Surrogate-model predictions for known or invented materials (not simulated directly)

1. zinc beryllium oxide (Zn5BeO6) (No. 12), (011) surface plane, from the bulk band edges: ML-r2SCAN+U CBM depth below vacuum 3.6 eV
2. YBiSSe (102) surface (No. 129), from the bulk band edges: ML-DFT-r2SCAN CBM depth below vacuum 3.8 eV
3. SrLaO2Br (130) surface (No. 63), from the bulk band edges: ML-DFT-HSE06 CBM depth below vacuum 0.5 eV
4. lithium lanthanum selenide (LiLaSe2) (No. 164), (10-11) surface plane, from the bulk band edges: ML-DFT-r2SCAN CBM depth below vacuum 3.2 eV
5. Cs2(WO2)2(SO4)3 (100) surface (No. 113), from the bulk band edges: ML-DFT-HSE06 CBM depth below vacuum 3.7 eV
6. calcium vanadium oxide (Ca2V2O7) (No. 2), (010) surface plane, from the bulk band edges: ML-DFT-HSE06 CBM depth below vacuum 3.6 eV
7. Zn2Sn3O8 (P4332), (100) surface, from the bulk band edges: ML-DFT-r2SCAN CBM depth below vacuum 4.7 eV
8. SrMgSi2O6 (010) surface (No. 15), from the bulk band edges: ML-DFT-HSE06 CBM depth below vacuum 1.4 eV